GaO1.29N0.14/InGaAs2 | ML-r2SCAN with hybrid band edges (remark: a learned potential made the glass; this method failed a lab check) | conduction band offset ΔE_c (positive if lower in InGaAs2): 0.7 eV
Hf0.6Sn0.4O2.1/4H-SiC | ML-r2SCAN with hybrid band edges (remark: a learned potential made the glass; this method failed a lab check) | conduction band offset ΔE_c (positive if lower in 4H-SiC): -0.5 eV
amorphous Si0.8Ti0.2O2 on InAlAs2 | ML-r2SCAN with hybrid band edges (remark: a learned potential made the glass; this method failed a lab check) | conduction band offset ΔE_c (positive if lower in InAlAs2): 2.0 eV
amorphous Si0.8Sc0.2O1.38N0.35 on 4H-SiC | ML-r2SCAN with hybrid band edges (remark: a learned potential made the glass; this method failed a lab check) | conduction band offset ΔE_c (positive if lower in 4H-SiC): 2.3 eV
amorphous Sc0.8Hf0.2O0.97N0.42 on GaN | ML-r2SCAN with hybrid band edges (remark: a learned potential made the glass; this method failed a lab check) | conduction band offset ΔE_c (positive if lower in GaN): 1.1 eV
Sc0.6La0.4O1.5/gallium nitride | ML-r2SCAN with hybrid band edges (remark: a learned potential made the glass; this method failed a lab check) | conduction band offset ΔE_c (positive if lower in GaN): 1.7 eV
Si0.6Sc0.4O0.72N0.72/gallium arsenide | ML-r2SCAN with hybrid band edges (remark: a learned potential made the glass; this method failed a lab check) | conduction band offset ΔE_c (positive if lower in GaAs): 2.1 eV
Ga0.9Mg0.1O1.45/silicon | ML-r2SCAN with hybrid band edges (remark: a learned potential made the glass; this method failed a lab check) | conduction band offset ΔE_c (positive if lower in Si): -0.4 eV
amorphous Ta0.9P0.1O2.4 on 4H-SiC | ML-r2SCAN with hybrid band edges (remark: a learned potential made the glass; this method failed a lab check) | conduction band offset ΔE_c (positive if lower in 4H-SiC): 0.5 eV
Hf0.5Mg0.5O0.91N0.39/monolayer molybdenum disulfide | ML-r2SCAN with hybrid band edges (remark: a learned potential made the glass; this method failed a lab check) | conduction band offset ΔE_c (positive if lower in MoS2): 2.5 eV
Zr0.8Er0.2O1.63N0.18/germanium | ML-r2SCAN with hybrid band edges (remark: a learned potential made the glass; this method failed a lab check; 4f levels left out) | conduction band offset ΔE_c (positive if lower in Ge): 2.0 eV
amorphous Zr0.7Ti0.3O1.71P0.19 on 4H-SiC | ML-r2SCAN with hybrid band edges (remark: a learned potential made the glass; this method failed a lab check) | conduction band offset ΔE_c (positive if lower in 4H-SiC): 0.1 eV
SiO0.44N1.04/4H-SiC | ML-r2SCAN with hybrid band edges (remark: a learned potential made the glass; this method failed a lab check) | conduction band offset ΔE_c (positive if lower in 4H-SiC): 2.0 eV
amorphous La0.5Si0.5O1.5N0.17 on GaN | ML-r2SCAN with hybrid band edges (remark: a learned potential made the glass; this method failed a lab check) | conduction band offset ΔE_c (positive if lower in GaN): 2.5 eV
Zn0.8Si0.2O0.87N0.22/Ge7Sn | ML-r2SCAN with hybrid band edges (remark: a learned potential made the glass; this method failed a lab check) | conduction band offset ΔE_c (positive if lower in Ge7Sn): 1.2 eV
Sc0.6Nd0.4O0.91N0.39/gallium nitride | ML-r2SCAN with hybrid band edges (remark: a learned potential made the glass; this method failed a lab check; 4f levels left out) | conduction band offset ΔE_c (positive if lower in GaN): 1.0 eV
Y0.7Si0.3S1.41N0.16/Si3Ge | ML-r2SCAN with hybrid band edges (remark: a learned potential made the glass; this method failed a lab check) | conduction band offset ΔE_c (positive if lower in Si3Ge): 1.6 eV
Si0.7Ga0.3O1.35N0.34/gallium nitride | ML-r2SCAN with hybrid band edges (remark: a learned potential made the glass; this method failed a lab check) | conduction band offset ΔE_c (positive if lower in GaN): 2.5 eV
In0.8Ti0.2O1.6/gallium nitride | ML-r2SCAN with hybrid band edges (remark: a learned potential made the glass; this method failed a lab check) | conduction band offset ΔE_c (positive if lower in GaN): -1.0 eV
magnesium pyrophosphate/SiGe | ML-r2SCAN with hybrid band edges (remark: a learned potential made the glass; this method failed a lab check) | conduction band offset ΔE_c (positive if lower in SiGe): 3.6 eV
Lu0.8Zr0.2O0.97N0.42/gallium nitride | ML-r2SCAN with hybrid band edges (remark: a learned potential made the glass; this method failed a lab check) | conduction band offset ΔE_c (positive if lower in GaN): 0.9 eV
amorphous Lu0.6Y0.4O1.5 on 4H-SiC | ML-r2SCAN with hybrid band edges (remark: a learned potential made the glass; this method failed a lab check) | conduction band offset ΔE_c (positive if lower in 4H-SiC): -0.1 eV
Tb0.9Nb0.1O1.6/gallium nitride | ML-r2SCAN with hybrid band edges (remark: a learned potential made the glass; this method failed a lab check; 4f levels left out) | conduction band offset ΔE_c (positive if lower in GaN): 1.4 eV
Nb0.7Dy0.3O2.2/InGaAs2 | ML-r2SCAN with hybrid band edges (remark: a learned potential made the glass; this method failed a lab check; 4f levels left out) | conduction band offset ΔE_c (positive if lower in InGaAs2): 1.8 eV
Dy0.8Al0.2O1.5/4H-SiC | ML-r2SCAN with hybrid band edges (remark: a learned potential made the glass; this method failed a lab check; 4f levels left out) | conduction band offset ΔE_c (positive if lower in 4H-SiC): 0.2 eV
Al0.6Ta0.4O1.5/gallium antimonide | ML-r2SCAN with hybrid band edges (remark: a learned potential made the glass; this method failed a lab check) | conduction band offset ΔE_c (positive if lower in GaSb): 2.0 eV
Sc0.7Ca0.3O1.35/gallium nitride | ML-r2SCAN with hybrid band edges (remark: a learned potential made the glass; this method failed a lab check) | conduction band offset ΔE_c (positive if lower in GaN): 1.7 eV
Nb0.8Er0.2O2.3/gallium nitride | ML-r2SCAN with hybrid band edges (remark: a learned potential made the glass; this method failed a lab check; 4f levels left out) | conduction band offset ΔE_c (positive if lower in GaN): 0.9 eV
Al0.8La0.2O1.5/4H-SiC | ML-r2SCAN with hybrid band edges (remark: a learned potential made the glass; this method failed a lab check) | conduction band offset ΔE_c (positive if lower in 4H-SiC): 1.1 eV
P0.9Be0.1O2.35/SiGe | ML-r2SCAN with hybrid band edges (remark: a learned potential made the glass; this method failed a lab check) | conduction band offset ΔE_c (positive if lower in SiGe): 4.1 eV
amorphous Ga0.9In0.1O1.09N0.27 on GaN | ML-r2SCAN with hybrid band edges (remark: a learned potential made the glass; this method failed a lab check) | conduction band offset ΔE_c (positive if lower in GaN): -0.3 eV
Zr0.7N0.3O2.15/AlGaAs2 | ML-r2SCAN with hybrid band edges (remark: a learned potential made the glass; this method failed a lab check) | conduction band offset ΔE_c (positive if lower in AlGaAs2): 0.4 eV